Estimates, from a fitted model

ML-estimated rigidity [gigapascals]:
SrDy₂Y₂O₇: 73
FeAl₂Se₄: 21
VOs₂: 140
KDy₃Br₁₀: 8
AlCrCu2: 52
Im-3 Ba0.42Ni4Sb7.5Sn4.5: 43
Hf0.91Zr0.09C0.98: 190
Hf₁₀Si₇: 100